Rough figures, taken from calculations and perturbed at random.

Approximate r²SCAN predicts the ε(+/0) − E_v for a zirconium substitutional on silicon complexed with a zirconium substitutional on silicon (Zr_Si–Zr_Si) in quartz (SiO2) (P3_221) to be about 0.09 eV.
The ε(3+/2+) − E_v obtained with approximate PBE0 for an indium substitutional on gallium complexed with a carbon substitutional on oxygen (In_Ga–C_O) in β-Ga2O3 (C2/m) (remark: the host may rearrange around C_O–In_Ga(+2)) is 2.17 eV.
The approximate r²SCAN functional places the ε(6+/3+) − E_v for a strontium substitutional on hafnium complexed with a nitrogen substitutional on oxygen (Sr_Hf–N_O) in ordered Hf0.5Zr0.5O2 (Pc, ordered alloy) (remark: the host may rearrange around N_O–Sr_Hf(+6); N_O–Sr_Hf(+6) may not be converged; the host may rearrange around N_O–Sr_Hf(+3)) at about 0.1 eV.
The short answer is that the approximate r²SCAN ε(+/0) − E_v for Zn on Si's site next to interstitial F in diamond cubic Si (Fd-3m) is -0.28 eV.
Evaluating the ε(3+/2+) − E_v for a tungsten substitutional on indium complexed with antisite gallium on the zinc sublattice (W_In–Ga_Zn) in InGaZnO4 (P2/m, ordered alloy) with approximate PBE0 gives about 2.3 eV.
For a vacancy of Se next to interstitial H in 2H-WSe2 (P63/mmc), we find the approximate HSE ε(+/0) − E_v to be about 1.05 eV.
The approximate HSE result for the ε(0/−) − E_v of a zirconium substitutional on aluminum complexed with a magnesium substitutional on aluminum (Zr_Al–Mg_Al) in wurtzite AlN (P6_3mc) is 4.91 eV.
The approximate HSE result for the ε(+/0) − E_v of a hafnium substitutional on aluminum (Hf_Al) in θ-Al2O3 (C2/m) is about 5.5 eV.
Going by approximate PBE0, the ε(0/−) − E_v for Al on Mg's site next to a vacancy of Mg in MgO (Fm-3m) should be 1.28 eV.
The approximate PBE0 prediction for the ε(0/2−) − E_v of Ge on Al's site next to Mg on Al's site in α-Al2O3 (R-3c) is about 6.52 eV.
We report the approximate r²SCAN ε(0/−) − E_v for Y on Al's site next to Zn on Al's site in α-Al2O3 (R-3c) as 0.89 eV.
For reference, the approximate PBE0 ε(3+/2+) − E_v for a hafnium substitutional on gallium complexed with a carbon substitutional on oxygen (Hf_Ga–C_O) in β-Ga2O3 (remark: the host may rearrange around C_O–Hf_Ga(+3); the host may rearrange around C_O–Hf_Ga(+2)) is 2.7 eV.
